Estimates for ideal, clean interfaces

compound; method; work of separation [J m⁻²]
cubic ZrMo2 (110)/fcc Au (110) interface; estimated r2SCAN+rVV10; 3.82
rhombohedral GeTe (11-20)/orthorhombic LaYO3 (100) interface; estimated r2SCAN+rVV10; 1.06